Surrogate-model predictions

With estimated r2SCAN+rVV10, we obtain for Si(100) [Fd-3m] grown on Bi2O2Te(101) [I4/mmm] a work of separation of 1.2 J/m². Calculations on SrHfO3(010) [Pnma] grown on NdOCl(001) [P4/nmm] with estimated r2SCAN+rVV10 yield a work of separation of 0.7 J/m². With estimated r2SCAN+rVV10, we obtain for MoO2(100) [P2_1/c] grown on XeF2(101) [I4/mmm] (remark: this method failed a lab check: work of separation) a work of separation of 2.9 J/m². With estimated r2SCAN+rVV10, we obtain for Ir(110) [Fm-3m] grown on ZnGa2Se4(100) [I-4] (remark: this method failed a lab check: work of separation) a work of separation of 2.1 J/m².